Surrogate-model predictions for possibly hypothetical materials (not simulated directly)

ML-r2SCAN+rVV10 run on melt-quenched amorphous aluminum silicon boron oxide (Al0.59Si0.37B0.04O1.685) (remark: a learned potential made the glass) finished: Young's modulus = 103 GPa
ML-r2SCAN+rVV10 run on melt-quenched amorphous AlSiZrHfON (20.2 at.% Al, 12.4 at.% Si, 5.8 at.% Zr, 2.9 at.% Hf, 31.7 at.% O and 27 at.% N) (remark: a learned potential made the glass) finished: Young's modulus = 169 GPa
ML-r2SCAN+rVV10 run on amorphous Ca43Ge24Se20Pb13 oxide (remark: a learned potential made the glass) finished: Young's modulus = 53 GPa
ML-r2SCAN+rVV10 run on amorphous Al62Y24Ag11B3 oxide (remark: a learned potential made the glass) finished: Young's modulus = 119 GPa
ML-r2SCAN+rVV10 run on melt-quenched amorphous Si0.462C0.366N0.172:H (7 at.% H, ρ = 2.686 g/cm³) (remark: a learned potential made the glass) finished: Young's modulus = 249 GPa
ML-r2SCAN+rVV10 run on melt-quenched amorphous AlHfSiON (18.4 at.% Al, 13.8 at.% Hf, 6.1 at.% Si, 49.9 at.% O and 11.7 at.% N) (remark: a learned potential made the glass) finished: Young's modulus = 151 GPa
ML-r2SCAN+rVV10 run on melt-quenched amorphous hafnium lutetium zirconium oxide (Hf0.74Lu0.19Zr0.07O1.905) (remark: a learned potential made the glass) finished: Young's modulus = 144 GPa
ML-r2SCAN+rVV10 run on melt-quenched amorphous hafnium germanium calcium oxide (Hf0.48Ge0.44Ca0.08O1.92) (remark: a learned potential made the glass) finished: Young's modulus = 100 GPa
ML-r2SCAN+rVV10 run on melt-quenched amorphous B:H (10 at.% H, ρ = 2.255 g/cm³) (remark: a learned potential made the glass) finished: Young's modulus = 317 GPa
ML-r²SCAN run on melt-quenched amorphous Ni-N (31 at.% N, balance Ni) (remark: a learned potential made the glass; the modulus is about 15% above a fully relaxed glass's) finished: Young's modulus = 113 GPa
ML-r2SCAN+rVV10 run on melt-quenched amorphous bismuth tantalum oxide (Bi0.57Ta0.43O1.93) (remark: a learned potential made the glass) finished: Young's modulus = 63 GPa
ML-r²SCAN run on melt-quenched amorphous Zr-N-Ta-B (33 at.% N, 7 at.% Ta and 5 at.% B, balance Zr) (remark: a learned potential made the glass; the modulus is about 15% above a fully relaxed glass's) finished: Young's modulus = 165 GPa